Surrogate-model predictions

monoclinic HfO2 (P21/c), V_O vacancy next to a nitrogen atom at an interstitial site
functional: estimated HSE06
remark: shallow levels aren't counted
location of ε(-1/-3) above the valence band edge: 5.23 eV